Surrogate-model predictions

Within ML-predicted hybrid DFT (HSE06), N_i–Si_O in monoclinic HfO2 (remark: shallow levels aren't counted) is found to have a transition level above valence band (+5/+3) of 1.8 eV.